Values estimated by a neural network for possibly hypothetical materials (not first-principles results).

With ML-r2SCAN+rVV10, we obtain for an Al(001) coating on W-terminated WC(0001) (remark: this method failed a lab check) a separation work of 4.1 J m-2.
With ML-r2SCAN, we obtain for V4Si5As3(100) [Pmma, No. 51] a work function φ of 4.7 eV.
Calculations on Ca6VP2Se4 [P-1, No. 2] with ML-r2SCAN yield an estimated Eg of 1.1 eV.
Calculations on C15H14FSbO2 [C2, No. 5] with ML-r2SCAN+rVV10 yield an electron effective mass of 5 m0.
Calculations on Zn3Ru7 [P-1, No. 2] with ML-r2SCAN yield an estimated Eg of 0.0 eV.
Calculations on the fcc Rh(100)/cubic RbF(100) interface with ML-r2SCAN+rVV10 with HSE06 band edges (remark: this method failed a lab check) yield an n-SBH of 3.1 eV.
With ML-HSE06, we obtain for glassy Si0.63La0.25Al0.12O1.084N0.487 (remark: a learned potential made the glass) an estimated Eg including tail states of 4.4 eV.
Calculations on a Pb(001) coating on Si-terminated RuSi(111) with ML-r2SCAN+rVV10 (remark: this method failed a lab check) yield a separation work of 1.5 J m-2.
Calculations on the Al2O3–crystalline Nb3MoC4 interface with ML-r2SCAN (remark: a learned potential made the glass) yield an unrelaxed work of adhesion of 1.1 J m-2.
With ML-HSE06, we obtain for Y2BSe5 [Pbam, No. 55] an estimated Eg of 0.0 eV.
Calculations on Ni on Zn's site in NaZnPO4 [P21/c] with ML-HSE06 (remark: further charges may be stable) yield a (+/0) defect level above the top of the valence band of 0.9 eV.
Calculations on the (100) surface of CdAsO2Cl [P21/m] with ML-r2SCAN yield a surface energy per unit area of 0.2 J m-2.
Calculations on NiHfS2 [P3m1, No. 156] with ML-r2SCAN yield an estimated Eg of 0.3 eV.
Calculations on a 4H-SiC channel with an In2Si2O7 dielectric with ML-r2SCAN with hybrid band edges (remark: a learned potential made the glass; this method failed a lab check) yield a ΔEc (barrier for electrons) of -0.8 eV.
With an ML model of the study of adsorption in HSE06+D4 (starting from r2SCAN's structures), we obtain for Pd6S(10-10) [P-31c, No. 163] an E_ads(F) from HSE06+D4 of 0.1 eV.
With ML-HSE06, we obtain for RuAg2Pt9 [P4/mmm] an estimated Eg of 0.0 eV.